Neural-network predictions

Within ML-r2SCAN+rVV10, a CoSi₂(111) contact to PbI₂ monolayer is found to have a unrelaxed work of separation of 0.2 J/m².
Within ML-r2SCAN+rVV10, a Fe(110) contact to Sb₂Te₃ monolayer is found to have a unrelaxed work of separation of 2.3 J/m².
an In(101) contact to ZrNCl monolayer was studied in ML-r2SCAN+rVV10, where its unrelaxed work of separation equals 0.3 J/m².
a TiC(100) contact to MoSi₂N₄ monolayer was studied in ML-r2SCAN+rVV10, where its unrelaxed work of separation equals 0.4 J/m².
Within ML-r2SCAN+rVV10, a Pb(100) contact to WSi₂N₄ monolayer is found to have a unrelaxed work of separation of 0.3 J/m².
a Sb(011̄2) contact to MoS₂ monolayer was studied in ML-r2SCAN+rVV10, where its unrelaxed work of separation equals 0.4 J/m².
Within ML-r2SCAN+rVV10, a graphite contact to GeS monolayer is found to have a unrelaxed work of separation of 0.3 J/m².
an AuIn₂(111) contact to Sb₂Te₃ monolayer was studied in ML-r2SCAN+rVV10, where its unrelaxed work of separation equals 0.5 J/m².
a Pb(110) contact to MoSSe monolayer (S side down) was studied in ML-r2SCAN+rVV10, where its unrelaxed work of separation equals 0.5 J/m².
a HfTe₂ contact to ZrNCl monolayer was studied in ML-r2SCAN+rVV10, where its unrelaxed work of separation equals 0.2 J/m².
Within ML-r2SCAN+rVV10, a Cu₃Au(111) contact to MoS₂ monolayer is found to have a unrelaxed work of separation of 0.8 J/m².
Within ML-r2SCAN+rVV10, a Mo(100) contact to PtS₂ monolayer is found to have a unrelaxed work of separation of 4.6 J/m².
Within ML-r2SCAN+rVV10, a Ta(111) contact to antimonene monolayer is found to have a unrelaxed work of separation of 5.3 J/m².
a NiSi₂(110) contact to GaTe monolayer was studied in ML-r2SCAN+rVV10, where its unrelaxed work of separation equals 0.3 J/m².
a W(110) contact to BiOCl monolayer was studied in ML-r2SCAN+rVV10, where its unrelaxed work of separation equals 0.6 J/m².
Within ML-r2SCAN+rVV10, monolayer GeS on Pd(100) is found to have a unrelaxed work of separation of 3.0 J/m².